Mg9Sc4Nb3N15 [C2/c] / ML-r²SCAN / electron band mass 0.5 m_0
ZnMg2P2 [P-4m2] / ML-r²SCAN / B0 67 GPa
In3Sr2Ge2 [C2/m] / ML-r²SCAN / plasma energy ħω_p 4.1 eV
TiSrGe3O9 [P6_3/mcm] / ML-r²SCAN / electronic part of the relative permittivity (εel) 3.5
GaMg2AgS4 [Pmn2_1] / ML-r2SCAN+rVV10 / elastic shear modulus 20 GPa
CuGaP2S6 [R3] / ML-r2SCAN and r2SCAN+rVV10 / total (electronic + ionic) dielectric constant 11
Zr2Be3O7 [P-42_1m], (Be_O + O_Be) defect complex, charge: 0 / ML-r²SCAN / site-exchange energy for two neighboring atoms 7.5 eV
amorphous Sn53Al38In9 oxide / ML-r2SCAN+rVV10 (remark: a learned potential made the glass) / density 5.6 g/cm^3
K (110) deposited on LaAlO3 (10−14) (rhombohedral perovskite structure) / ML-r2SCAN+rVV10 (remark: this method failed a lab check) / work of separation (WoS) 0.5 J/m^2
In0.25Ga0.75As/In0.375Al0.625As0.8125P0.1875 on GaAs(001) / ML-HSE06 + SOC (remark: this method failed a lab check) / hole barrier from In0.25Ga0.75As into In0.375Al0.625As0.8125P0.1875 0.4 eV
melt-quenched amorphous Ga9As15N66Te10 / ML-r2SCAN+D3 (remark: a learned potential made the glass) / formation energy per atom -0.8 eV atom⁻¹
tetragonal double perovskite GaSr2SbO6, point defect Si_Ga / ML-r2SCAN with HSE06 band edges (remark: further charges may be stable) / (0/+1) CTL above the VBM 3.2 eV
melt-quenched amorphous 60Y2O3·40SiO2 / ML-r2SCAN+rVV10 (remark: a learned potential made the glass) / density 4.6 g/cm^3
TaI₂Cl₂ [Immm], Pt at the Cl position / ML-HSE (remark: further charges may be stable) / (−1/0) CTL above the VBM 1.3 eV
MgP4 [P21/c] / ML-r²SCAN / total (electronic + ionic) dielectric constant 12
K (110) deposited on GaPO4 (01−12) (berlinite structure) / ML-r2SCAN+rVV10 (remark: this method failed a lab check) / work of separation (WoS) 1.2 J/m^2
Sb (0001) deposited on O-terminated PtCoO2 (0001) (delafossite structure) / ML-r2SCAN+rVV10 (remark: this method failed a lab check) / work of separation (WoS) 1.6 J/m^2
ZrCuSi [P4/nmm] / ML-r²SCAN / B0 152 GPa
Sr0.5Ba0.5HfO3/BaTi0.75Sn0.25O3 (substrate: LaInO3(001)) / an ML model of a dielectric-dependent hybrid + SOC (remark: this method failed a lab check) / hole barrier from Ba0.5Sr0.5HfO3 into BaSn0.25Ti0.75O3 -0.6 eV
Zr3Ir/3C-SiC (001) / ML-r2SCAN with HSE06 band edges (remark: this method failed a lab check) / n-SBH 0.3 eV
Al2RuTiSi2 [F222] / ML-r²SCAN / B0 158 GPa
WOBr4 [I4], S on Br's site / ML-r2SCAN+rVV10 with HSE06 band edges (remark: further charges may be stable) / (0/+1) CTL above the VBM 0.8 eV
melt-quenched amorphous 36.5Ta2O5·54TeO2·9.5Bi2O3 / ML-r2SCAN with HSE06's shift (remark: a learned potential made the glass; this method failed a lab check) / estimated Tauc gap 4.0 eV
Ni3PdW3 [Cmcm] / ML-r²SCAN / formation energy per atom 0.0 eV atom⁻¹